Estimated by a model fitted to DFT

With ML-HSE06, we obtain for the Na_i defect directly beside the W_Hf substitutional defect in monoclinic HfO2 (P21/c) a fixed-charge binding energy (q = +1) of 0.15 eV. Calculations on the nearest-neighbour pair of one O atom in an interstitial position and one Ge atom in place of a host C atom in 4H-SiC (P63mc) with ML-HSE06 (remark: shallow levels aren't counted) yield a 0/-2 thermodynamic level (from VBM) of 2.46 eV. With ML-estimated HSE06, we obtain for the nearest-neighbour configuration of the Ag_Si substitutional defect and Sc on the Si sublattice in diamond cubic Si (Fd-3m) a defect-pair binding energy for Ag_Si(0) + Sc_Si(-1) → Ag_Si–Sc_Si(-1) of 1.14 eV.